Surrogate-model predictions (not first-principles results)

Calculations on the Nb$_{6}$C$_{5}$/InAlP$_{2}$(001) interface with ML-r²SCAN yield an interface energy of 0.85 J/m².
With ML-r²SCAN, we obtain for the TiAl$_{2}$/6H-SiC(000-1) interface an interface energy of 1.59 J/m².
With ML-r²SCAN, we obtain for the Hf$_{3}$Rh$_{5}$/AlGaAs$_{2}$(001) interface an interface energy of 0.92 J/m².
Calculations on Nb on AlGaAs2(001) with ML-r²SCAN yield an interface energy of 0.32 J/m².